Estimates, from a fitted model

# ML-estimated compression modulus [GPa]; ML-estimated heat conductivity [W/mK]; ML-estimated temperature of fusion [K]
Ba₂.₉₂Ca₀.₀₈MoNbO₈.₅ is 72, 1.14, 1742
La₀.₇₅Ca₀.₂₅CoO₃ is 160, 3.26, 1800
Fe₀.₄₇Ni₀.₅₃ is 180, 137, 1685
Sn2I2Se is 25, 0.50, 755
Bi₄Ga₆O₁₅ is 100, 3.63, 1443
Cr₄InNaO₈ (No. 216) is 180, 5.6, 2158
MoSe₃Sn is 44, 1.75, 1156
Re₇O₃ is 350, 27.0, 2382
Ho3ScRu3S12 is 100, 1.93, 1536
Fe₂.₄₇Ti₀.₅₃O₄ is 160, 3.61, 1675
Cr₂NbTaS₈ is 54, 3.82, 1461
Fe3N2 is 190, 13.0, 1522
BGeO₄ is 56, 14.4, 1150
V₀.₀₇Cr₀.₉₃O₂ (No. 136) is 230, 9.3, 1866
SnCl₄ is 8, 1.25, 290
Ce₅O₉ is 200, 11.1, 2963
Nb₀.₁₇Mo₀.₈₃ is 240, 118, 2590
In₅Ca₉Sr₃P₁₃ is 52, 1.60, 1537
Na2CaS2O12H8 is 34, 1.15, 700
Zn₀.₈₈Be₂₁.₁₂Re is 150, 33.7, 1725
BeMg₆O₈ (No. 225) is 160, 14.0, 2368
Mo7P3 is 250, 13.6, 2078
ErBiO3 is 90, 1.51, 1686
Cr₂.₈₅W₀.₁₅C₂ is 300, 12.1, 1980